Estimates, from a fitted model

For each compound: ML-estimated band gap [eV]; ML-estimated volume modulus [GPa]; ML-estimated mean atomic volume [Å³]; ML-estimated melting point [K]; ML-estimated enthalpy of formation ΔH_f [eV/atom]
C2 N2 Ni1 Se2 | 2.2 20.5 17.8 715 0.26
Mg0.95Ba0.05O | 7.0 151 10.0 2537 -3.08
Sr(HgN)2 | 0.9 74 18.0 1102 -0.07
Br3 N1 | 2.8 8.0 30 249 0.20
Ag2 Ga2 S3 Se1 | 2.4 61 22 1176 -0.60
As3 Be1 Fe1 K4 | 0.8 26.4 27 1055 -0.51
Tm0.5Dy1.5S3 | 2.2 80 22 1875 -2.33
RbCrS2 | 1.8 61 21 1489 -1.16
V4Ag1.8Na0.2O11 | 2.0 79 12.5 1032 -2.01
Cs1 Eu1 S4 Sn1 [P21] | 1.7 22.7 29 1145 -1.38
Cu0.7Cd0.3O | 1.2 85 11.5 1311 -0.89
Li1 Lu1 O8 S2 [P2/c] | 8.0 63 12.1 1106 -2.31
B0.9Ge0.1 | 1.8 160 8.6 1848 0.00
ZnIn2Se3.3Te0.7 | 1.7 37.1 28 1286 -0.67
As4 C4 Fe1 O10 | 3.2 21.4 16.1 629 -1.06
Cs1 S4 | 2.5 9.0 31 552 -0.55
Sr0.98La0.02SiO3 | 7.0 93 14.4 1922 -3.41
LaGaS2O | 2.8 86 18.9 1481 -2.19
SiTeRh | 0.9 126 18.7 1491 -0.53
Cs1.5Rb0.5CdGe3S8 [P212121] | 3.1 19.8 28 961 -0.85
As3 Cd3 Y1 | 0.57 58 25 1276 -0.58
ZnCuO2 | 1.9 125 10.8 1568 -1.27
K6Cu(TeO5)2 | 2.5 51 16.1 1180 -1.65
Al1 La1 O6 W1 | 3.9 137 12.6 1872 -3.05
Cu2 Fe1 O2 Se2 Sr2 | 1.6 69 16.8 1484 -1.62
Br1 C3 Ca5 N7 | 4.2 70 15.6 1529 -1.14
CsZn0.76W1.24O6 | 4.1 41.2 17.5 1165 -2.07
KSc0.8In0.2Te2O6 [Pnma] | 4.0 38.4 16.4 1179 -1.93
F3 Hf1 | 2.7 59 16.3 1296 -3.57
Li0.8Zn0.2Ge1.76Ga0.24N3 | 3.6 142 11.4 1596 -0.51
C1 O1 Rb1 | 3.8 29.5 19.1 894 -1.12
Rb2Se0.1Te0.9I6 | 1.4 13.8 43 777 -0.81